Estimates, from a fitted model

For each compound: ML-estimated static dielectric constant; ML-estimated heat of formation [eV per atom]; ML-estimated modulus of rigidity [GPa]; ML-estimated Debye temperature [K]
cobalt monochloride (CoCl) 6.9, -0.71, 14, 220
Ru3(PO4)2 7.6, -1.64, 45, 410
Yb2Cs3Cl9 7.0, -2.51, 10, 160
selenium monoxide (SeO) 8.1, -0.55, 11, 190
Nb2O3 24.2, -2.56, 90, 500
K3WS3BrO 6.3, -1.50, 8.0, 160
NbZrEuO6 27.7, -3.45, 73, 450
Ba2Tm0.3Ho0.7NbCe0.018O6.04 39.8, -3.44, 80, 430
SnK2Ge2H2O8 7.8, -1.87, 28, 360
Sr0.52Ca0.48MnO3 37.2, -2.56, 100, 570
TaNdBa2O6 38.9, -3.42, 59, 360
EuSiSbO6 11.8, -2.77, 71, 470
AgV2TlS6 18.9, -0.65, 15, 200
Ag3NbO4 12.0, -1.32, 15, 200
Rb3Mg2Cl7 6.6, -2.29, 13, 250
In0.9Al0.1Sb 16.6, -0.16, 23, 210